Q: What does ML-r2SCAN with HSE06 band edges give for S_H in triclinic H27C25S2N5O8 [No. 1] (in the growth limit that most favours this defect) (remark: further charges may be stable)?
A: The formation energy for EF in the middle of the band gap is 1.64 eV.

Task: estimate the ML-r2SCAN with HSE06 band edges result for H_i in monoclinic Hg2Ag2SiSe3S2 [No. 4] (in the growth limit that most favours this defect) (remark: further charges may be stable).
Answer: formation energy for EF in the middle of the band gap 0.80 eV